Rough figures, taken from calculations and perturbed at random.

Within approximate r²SCAN, the rigid work of separation for PdRu in contact with a-HfSiO₄ (remark: a learned potential made the glass) comes to 0.83 J/m2.
We report the approximate r2SCAN+rVV10 unrelaxed W_sep for a ZrC(100) contact to ML ZrS₃ as 0.84 J/m2.
We consider the ZrSeS/GeSe vdW heterojunction (remark: unreliable, as it has next to no gap), for which the approximate r2SCAN+rVV10 with HSE06 band edges conduction band lineup (ZrSeS measured from GeSe) is about -1.87 eV.
The table lists the approximate HSE06 association energy for neutral defects (energy cost of separating the pair) for Be on C's site next to Ge on C's site in C (Fd-3m) as 3.1 eV.
Evaluating the vacancy–solute binding energy (positive values indicate attraction) for diffusion of the Sn_Mo-v_Mo complex in Mo (Im3̄m, no. 229, bcc) with approximate r²SCAN gives about 0.7 eV.
Within approximate r2SCAN+rVV10 with HSE06 band edges, the valence band lineup (WTe₂ measured from BiTeCl) for the BiTeCl/WTe₂ vdW heterojunction (remark: unreliable, as it has next to no gap; this method failed a lab check: barrier for holes) comes to about 2.51 eV.
We report the approximate r²SCAN association energy for (C_Ga–Nᵢ)²⁺ formed from C_Ga⁺ + Nᵢ⁺ (energy cost of separating the pair) for the (C_Ga–Nᵢ) defect complex in wurtzite GaN (P6₃mc, no. 186) as about 1.49 eV.
At the approximate HSE06 level, the migration energy barrier E_m parallel to the (0 0 1) plane for diffusion of the Cl_O-v_O complex in La₂O₃ (P3̄m1, no. 164, hexagonal, q = +1) (remark: If the spin changes on the way, to 2 unpaired electrons, the barrier in r2SCAN could be as low as 2.40 eV; If the spin changes on the way, to 2 unpaired electrons, the barrier in HSE06 could be as low as 2.57 eV) is about 3.2 eV.
